Approximate values: calculated results with some random noise added.

Note on Mg on Hf's site next to S on O's site in monoclinic HfO2 (P21/c): (0/2−) level relative to the valence band maximum with approximate r2SCAN is about 1.72 eV.
The (0/−) level relative to the valence band maximum obtained with approximate HSE06 for interstitial copper neighboring a magnesium substitutional on hafnium in baddeleyite-type HfO2 is 3.5 eV.
Applied to a fluorine substitutional on oxygen neighboring an aluminum substitutional on scandium in bixbyite Sc2O3, approximate r2SCAN gives the (+/0) level relative to the valence band maximum as about 4.12 eV.
This section concerns N on O's site in HfZrO4 (Pc, an ordered alloy), whose (2+/+) level relative to the valence band maximum in approximate r2SCAN is 0.84 eV.
When a gallium vacancy neighboring a silicon substitutional on gallium in GaAs is treated with approximate HSE06, the (0/−) level relative to the valence band maximum is about 0.4 eV.
The approximate PBE0 data give the (−/3−) level relative to the valence band maximum for a strontium substitutional on hafnium neighboring an aluminum substitutional on zirconium in ordered Hf0.5Zr0.5O2 (Pc, monoclinic, ordered alloy) (remark: the host may rearrange around Al_Zr–Sr_Hf(-1)) as about 2.1 eV.
Note on tellurium on a lattice site in Si: (2+/+) level relative to the valence band maximum with approximate r2SCAN is about 0.48 eV.
The approximate HSE06 functional places the (+/0) level relative to the valence band maximum for Si on Hf's site next to Ti on Hf's site in HfSiO4 (I41/amd) at 0.73 eV.
The entry for a phosphorus substitutional on silicon in β-Si3N4 (P6_3/m, hexagonal) (remark: some electrons of P_Si(-3) may be the host's own) records the approximate r2SCAN (−/3−) level relative to the valence band maximum as about 4.3 eV.
Entry for a vacancy of Al next to a vacancy of As in zinc-blende AlAs (F-43m): approximate r2SCAN (0/2−) level relative to the valence band maximum = 1.17 eV.
For a silicon vacancy neighboring an oxygen substitutional on carbon in 3C-SiC, the (+/0) level relative to the valence band maximum expected from approximate HSE06 is about 1.03 eV.
According to approximate r2SCAN, the (2+/+) level relative to the valence band maximum for a carbon substitutional on oxygen in ferroelectric orthorhombic HfO2 equals 2.04 eV.
Q: What is the approximate PBE0 (0/−) level relative to the valence band maximum for an oxygen vacancy neighboring a chlorine substitutional on oxygen in monoclinic ZrO2 (P2_1/c, monoclinic)? A: about 5.14 eV.
The approximate r2SCAN data give the (+/0) level relative to the valence band maximum for interstitial hydrogen neighboring a titanium substitutional on hafnium in HfO2 (Pca2_1, orthorhombic) as 3.04 eV.
The short answer is that the approximate r2SCAN (3+/−) level relative to the valence band maximum for a nitrogen substitutional on oxygen neighboring an aluminum substitutional on tin in tetragonal rutile SnO2 (remark: Al_Sn–N_O(+3) has rearranged away from the named sites) is about 0.47 eV.
